Estimates for ideal, clean interfaces

film of orthorhombic YSi(111) on rhombohedral PdCoO2(0001); ML-predicted r2SCAN+rVV10; work of separation: 4.34 J/m²
P63/mmc Ta2AlC(0001) on Fm-3m SrSe(100); ML-predicted r2SCAN+rVV10 (remark: this method failed a lab check: work of separation); work of separation: 1.24 J/m²
Im-3m Nb(110) on R-3m Sb2Te3(0001); ML-predicted r2SCAN+rVV10 (remark: this method failed a lab check: work of separation); work of separation: 2.38 J/m²
film of tetragonal Ti5Se4(110) on orthorhombic YCuS2(100); ML-predicted r2SCAN+rVV10 (remark: this method failed a lab check: work of separation); work of separation: 0.5 J/m²
R-3m CaCN2(01-12) on I4/mmm Ba2HfS4(001); ML-predicted r2SCAN+rVV10; work of separation: 0.48 J/m²
film of half-Heusler NbFeSb(100) on hexagonal WSe2(0001); ML-predicted r2SCAN+rVV10; work of separation: 0.88 J/m²
P-3m1 La2O2S(01-11) on Amm2 BaTiO3(100); ML-predicted r2SCAN+rVV10; work of separation: 1.62 J/m²
film of orthorhombic MoGe2(001) on trigonal Ag2F(01-11); ML-predicted r2SCAN+rVV10; work of separation: 2.29 J/m²
film of cubic Pd16S7(110) on tetragonal Nb3Si2(111); ML-predicted r2SCAN+rVV10; work of separation: 3.79 J/m²
film of hexagonal LaCu2(0001) on hexagonal AuSn(10-10); ML-predicted r2SCAN+rVV10; work of separation: 2 J/m²
film of γ-Ni(100) on monoclinic Cu2SiS3(010); ML-predicted r2SCAN+rVV10 (remark: this method failed a lab check: work of separation); work of separation: 2.82 J/m²
film of tetragonal Ca4Sb2O(001) on tetragonal Zr3GeO8(101); ML-predicted r2SCAN+rVV10; work of separation: 1.63 J/m²
film of orthorhombic PdSi(101) on orthorhombic LaBO3(100); ML-predicted r2SCAN+rVV10 (remark: this method failed a lab check: work of separation); work of separation: 0.93 J/m²
film of body-centered cubic K(111) on hexagonal Tm(0001); ML-predicted r2SCAN+rVV10; work of separation: 0.75 J/m²
film of rhombohedral Ti2O3(0001) on chalcopyrite-type CuPN2(100); ML-predicted r2SCAN+rVV10 (remark: this method failed a lab check: work of separation); work of separation: 3.39 J/m²
film of cubic YPt3(100) on Cu3Au-type HfIr3(100); ML-predicted r2SCAN+rVV10; work of separation: 6.47 J/m²
film of inverse perovskite Ti3AlN(110) on cubic LaS(100); ML-predicted r2SCAN+rVV10; work of separation: 2.02 J/m²
Im-3m Cr(110) on I-42d AgInSe2(110); ML-predicted r2SCAN+rVV10 (remark: this method failed a lab check: work of separation); work of separation: 2.13 J/m²
film of cubic CoAl(100) on tetragonal AgAlSe2(110); ML-predicted r2SCAN+rVV10 (remark: this method failed a lab check: work of separation); work of separation: 2.98 J/m²
Pm-3m HoRh(110) on R-3m Ba3P2O8(0001); ML-predicted r2SCAN+rVV10 (remark: this method failed a lab check: work of separation); work of separation: 0.88 J/m²
film of B2 PrHg(100) on hexagonal SrCuAs(10-10); ML-predicted r2SCAN+rVV10 (remark: this method failed a lab check: work of separation); work of separation: 1.64 J/m²
film of MgCu2-type ScNi2(100) on cubic Li2AgSb(100); ML-predicted r2SCAN+rVV10 (remark: this method failed a lab check: work of separation); work of separation: 2.02 J/m²
film of cubic ZrC(100) on P-AuBr(001); ML-predicted r2SCAN+rVV10 (remark: this method failed a lab check: work of separation); work of separation: 0.49 J/m²
Ce(111) coating on Zr-terminated Zr2SnC(0001); ML-predicted r2SCAN+rVV10 (remark: this method has passed no lab check, and failed one on pairs that react); work of separation: 2.65 J/m²
film of cubic SrCl2(111) on B1 MgO(100); ML-predicted r2SCAN+rVV10; work of separation: 0.24 J/m²
P63mc MoN(10-10) on Pm-3m CsPbBr3(100); ML-predicted r2SCAN+rVV10 (remark: this method failed a lab check: work of separation); work of separation: 1.05 J/m²
film of cubic PbSe(100) on trigonal CaO2H2(0001); ML-predicted r2SCAN+rVV10; work of separation: 0.3 J/m²
film of hexagonal Hf(10-10) on cubic CsPbF3(100); ML-predicted r2SCAN+rVV10 (remark: this method failed a lab check: work of separation); work of separation: 2.41 J/m²
R-3m CuGaO2(01-12) on P4/nmm PbClF(001); ML-predicted r2SCAN+rVV10; work of separation: 0.43 J/m²
Fd-3m LuIr2(100) on P4/mbm Hf3Ge2(100); ML-predicted r2SCAN+rVV10; work of separation: 4.62 J/m²
film of scheelite-type SrZnF4(001) on monoclinic MgWO4(010); ML-predicted r2SCAN+rVV10; work of separation: 0.84 J/m²
film of tetragonal Mo5Si3(100) on body-centered cubic Li(100); ML-predicted r2SCAN+rVV10; work of separation: 2.35 J/m²